Approximate values: calculated results with some random noise added.

Applied to CoAl(110) on HfO2(111) (baddeleyite structure), approximate r2SCAN+rVV10 with HSE06 band edges gives the n-type barrier height as about 1.57 eV.
In this work, the n-type barrier height for the LiF(001)/Re(0001) interface at the approximate r2SCAN+rVV10 with HSE06 band edges level is about 6.7 eV.
With approximate r2SCAN with HSE06 band edges, the n-type barrier height for the Ru₂Si/InGaAs₂(110) contact (remark: this method failed a lab check: a barrier's change between two contacts on one III–V crystal; this method failed a lab check: a barrier's change between two nitrides or other such compounds on Si or Ge) is -0.6 eV.
Our approximate r2SCAN+rVV10 with HSE06 band edges estimate of the n-type barrier height for the hexagonal Co(10-10)/BaSe(100) interface (remark: this method failed a lab check: a barrier's change between two metals on one substrate) is 0.4 eV.
